ML-r2SCAN gives hexagonal InSiPSe (P6$_3$mc) a conduction-band effective mass of 0.39 m_e.
ML-r2SCAN with HSE06 band edges gives the Nb$_2$AlC/AlAs(001) contact (remark: this method failed a lab check) a Schottky barrier Φ$_n$ of 0.66 eV.
ML-r2SCAN+rVV10 with HSE06 band edges predicts that a trigonal Sb$_2$Te(0001)/rhombohedral CdCl$_2$(0001) Schottky contact (remark: this method failed a lab check) has a Schottky barrier Φ$_n$ of 0.52 eV.
ML-r2SCAN gives Cu4AuSi (C2/m) a bulk elastic modulus of 156 GPa.
ML-r2SCAN predicts that the TaIr/InAs(110) contact has a γ$_{int}$ of 1.15 J/m².
ML-HSE06 gives MgZn7O8 (P-6m2) an estimated E$_{gap}$ of 2.69 eV.
ML-r2SCAN+rVV10 predicts that a-Se$_{0.82}$Ge$_{0.18}$ (remark: a learned potential made the glass) has an energy of formation from the elements of -0.07 eV per atom.
ML-r2SCAN+rVV10 gives ZnN3 (P21/m) a hole effective mass of 1.29 m_e.
ML-r2SCAN predicts that the (0001) surface of Bi3Se2S (P-3m1) has a surface energy γ of 0.05 J/m².
ML-r2SCAN+rVV10 predicts that Fm-3m LaS(100) on Cmcm La3TaO7(110) (remark: this method failed a lab check) has a work per unit area to separate the interface into two free surfaces of 1.00 J/m².
ML-r2SCAN+rVV10 with HSE06 band edges gives a tetragonal PtS(110)/tetragonal BaTiO$_3$(110) stack a valence band step from the substrate to the film of 2.44 eV.
ML-r2SCAN predicts that the Si impurity in HCP Co at T = 600 K has a segregation free energy at grain boundaries (ΔF$_{seg}$) of -0.26 eV.